Estimates, from a fitted model

Columns: ML-estimated polycrystalline bulk modulus [GPa]; ML-estimated atomic volume Ω [Å³]
ZrSi$_{2}$C$_{3}$ is 187 11.53
Nb2.2Sn1.8 is 139 19.81
Dy$_{0.9}$ZnSiRh$_{0.1}$ is 94 18.75
Mn$_{0.2}$Ti$_{0.8}$ is 121 15.96
CdF$_{7}$KMg$_{2}$ is 69 13.22
MgH$_{2}$TeO$_{5}$ is 77 9.87
Mn$_{2}$AlC (P6$_{3}$/mmc) is 136 11.30
Pt$_{2}$C$_{2}$ is 234 11.67
Ca$_{3}$SnSe$_{4}$ is 51 26.5
TeBr2 is 13.2 33.8
La$_{0.92}$Ca$_{0.08}$CrAs$_{3}$ is 94 20.4
AlCoFeRh is 200 12.61
BaCo$_{2}$Se$_{3}$ (Pnma) is 40.1 23.6
Rb$_{2}$PtO$_{3}$ is 45.7 18.63
FeBiS3 is 45.0 21.8
Lu$_{3}$Re$_{2}$Br$_{3}$O$_{7}$ is 61 17.76